## Au2VS6 [P-1]
ML-r²SCAN+rVV10 shifted to the HSE06 gap results
threshold energy for direct absorption of 1 per micrometer: 1.20 eV

## LuZrO3F [R-3m]
ML-r²SCAN shifted to the HSE06 gap results
threshold energy for direct absorption of 1 per micrometer: 6.08 eV

## PrTeCl [P4/nmm]
ML-r²SCAN+rVV10 shifted to the HSE06 gap results
threshold energy for direct absorption of 1 per micrometer: 1.52 eV

## Sr5OTe4 [I4]
ML-r²SCAN+rVV10 shifted to the HSE06 gap results
threshold energy for direct absorption of 1 per micrometer: 3.04 eV

## KBi2Cl7 [Cmmm]
ML-r²SCAN shifted to the HSE06 gap + SOC results
threshold energy for direct absorption of 1 per micrometer: 2.04 eV

## Cs2BaCaBi2 [P-4m2]
ML-r²SCAN+rVV10 shifted to the HSE06 gap results
threshold energy for direct absorption of 1 per micrometer: 1.71 eV

## C12H10S12Pb3 [I-42d]
ML-r²SCAN+rVV10 shifted to the HSE06 gap results
threshold energy for direct absorption of 1 per micrometer: 3.25 eV

## C8H8Cu2Mo4N4O13 [P-1]
ML-r²SCAN+rVV10 shifted to the HSE06 gap results
threshold energy for direct absorption of 1 per micrometer: 2.03 eV